Estimates, from a fitted model

Columns: ML-estimated dielectric constant; ML-estimated Debye temperature Θ_D [kelvins]; ML-estimated bulk modulus [GPa]; ML-estimated thermal conductivity [W m⁻¹ K⁻¹]
VCl5 5.4 169 9.5 1.28
Ba2Ni0.96Zn0.04WO6 17 401 147 3.49
SbO 26 255 37.7 3.54
ErNbTe4 19 177 38.2 1.14
ZnW0.83Mo0.17O4 16 367 144 2.38
NaTi2BiTe6 45 166 30.7 0.56
K2CdBr4 6.7 143 14.7 0.76
CeGeTaO6 25 431 143 3.07
Li2Cr2O 16 523 87 7.1
Sr2FeTeS6 14 253 40.7 1.19
Ba2Tb0.4Sm0.6NbCe0.018O6.04 43 404 137 1.80
MgZrP2O8 [P2/c, #13] 9 595 106 4.16
DyGdO3 21 397 147 2.41
Ba3Si4Sb6O26 12 408 73 3.78
CaCd2WO6 24 370 134 2.20
Ho8HgO13 14 356 151 3.08
Mn2ZrO4 17 483 146 3.28
Cu2W3O8 17 380 181 3.62
SrCs2Nb2S7 21 192 25.3 0.59
AgSn2BiO6 28 382 147 2.46
PS2SbTe 32 182 23.7 0.97
La2NbO6Rb 22 327 80 1.55
Ti2H4As2O11 13 475 57 3.01
Ba2DyTa0.25Nb0.75Ce0.018O6.04 39 421 147 2.40
Sr0.7Ca0.3MnO3 40 551 159 2.22
Sr4SF6 8 350 65 2.27
ordered Rb0.6Li0.4Cl 6.5 211 19.8 1.04
Ca2NiP2O8 9 514 85 3.09
KGdV4O12 11 344 62 2.52
NdSbS2O 51 251 62 1.76
Pt3TiO8 [Pbcn] 16 441 243 15.8
Ca3LaNb3O12 34 473 126 1.30